Estimates, from a fitted model

ML-estimated energy gap [eV]:
PtS₀.₂O₁.₈ | 1.66
K₂In₃Li₀.₀₃Ag₀.₉₇Se₆ | 1.74
Cs₂MgSi₀.₁Sn₂.₉Se₈ | 1.96
AlPtO4 | 2.14
RbZn₂BCl₁.₂Br₀.₈O₃ | 6.09
Cu₃NbS₃.₃₅Se₀.₆₅ | 2.44
In₀.₇Ga₀.₃GeSbTe₄ | 0.52
Ba3VO4.75B0.05 (space group I4/mcm) | 1.74
Eu₄Ga₆Hg₃Se₆S₁₂ | 2.17
Cu₀.₆₄₅Al₀.₀₆₁₅Ga₀.₅₅₃₅Ge₀.₃₈S₂ | 2.34
Zr0.75Ti0.25S3 | 1.59
GaSbTeO₆ | 3.94
Pb(AsSe2)2 | 1.18
La₂HgSe₄ | 1.54
BaLa₂SnSe₆ | 1.38
CdIn₂Si₀.₉₇Sn₀.₀₃As₄ | 0.94